Machine-learning estimates, not calculations

When S in place of one O atom paired with a Sr_Zn substitution in wurtzite ZnO is calculated with ML-predicted HSE06, the binding energy with pair and constituents neutral is -0.29 eV. We ran estimated HSE06 on the nearest-neighbour pair of the Li interstitial and substitutional Se on the Si site in silicon and found that its binding energy (attraction positive) for Se_Si(0) + Li_i(+1) → Se_Si–Li_i(+1) is 0.49 eV. When substitutional Ta on the Zr site and Na at an interstitial site on neighbouring sites in monoclinic ZrO2 is calculated with ML-estimated HSE06 (remark: shallow levels aren't counted), the +1/0 transition level relative to the CBM (downward) is 0.28 eV. When Na on Ga's site next to Na on Ga's site in monoclinic Ga2O3 is calculated with surrogate HSE06, the association energy for Na_Ga(-1) + Na_Ga(-1) → Na_Ga–Na_Ga(-2) is 0.54 eV. When a H interstitial paired with interstitial K in zinc-blende AlAs is calculated with ML-predicted HSE06, the binding energy of the 0 complex is 0.73 eV. We ran ML-estimated HSE06 on Si on Al's site next to interstitial vanadium (V, which isn't a vacancy) in alpha-Al2O3 [R-3c] and found that its pairing energy (positive if bound) for neutral pair from neutral constituents is 2.5 eV. We ran ML-estimated r2SCAN on the +1 state of Fe in interstitial configuration in polar orthorhombic HfO2 and found that its kinetic barrier to long-range diffusion is 2.17 eV. We ran ML-HSE06 on S occupying one O site paired with a single As atom replacing O at nearest-neighbour distance in α-quartz SiO2 (remark: shallow levels aren't counted) and found that its distance of the +1/0 level below the conduction band is 4.38 eV. When the Ta-on-Sn substitution with I at a site normally held by O as its nearest neighbour in rutile SnO2 is calculated with ML-estimated HSE06, the binding energy for all-neutral constituents is -0.29 eV. When a P substitutional on O complexed with a vanadium interstitial defect in C-type Sc2O3 is calculated with estimated HSE06 (remark: shallow levels aren't counted), the transition level above valence band (-1/-2) is 5.49 eV. We ran surrogate HSE06 on H at an interstitial site immediately neighbouring Zr substituting for Mo in 2H-MoS2 [P63/mmc] and found that its pair binding energy (Zr_Mo(-2) + H_i(+1) → Zr_Mo–H_i(-1)) is 1.09 eV. When one O atom in place of a host C atom directly beside an extra Ni atom between lattice sites in C [Fd-3m] is calculated with ML-predicted HSE06 (remark: shallow levels aren't counted), the thermodynamic charge transition level (0/-1) from the valence band is 3.43 eV. We ran ML-estimated HSE06 on a nearest-neighbor pair of Te on the Se site and substitutional Al on the W sublattice in bulk 2H-WSe2 (remark: shallow levels aren't counted) and found that its position of the -1/-2 level above the VBM is 0.59 eV. When S at a N site paired with Te replacing a N atom in wurtzite GaN is calculated with ML-predicted HSE06, the binding energy with the Fermi level at the valence band's top is -0.57 eV. When interstitially diffusing Hf with charge +4 in GaAs [F-43m] (zinc-blende) is calculated with ML-predicted HSE06, the diffusion barrier is 2.39 eV. When a beryllium atom occupying a lanthanum site next to tin on the aluminum site in rhombohedral LaAlO3 is calculated with ML-HSE06 (remark: shallow levels aren't counted), the transition level for +3/+2 relative to the VBM is 0.12 eV.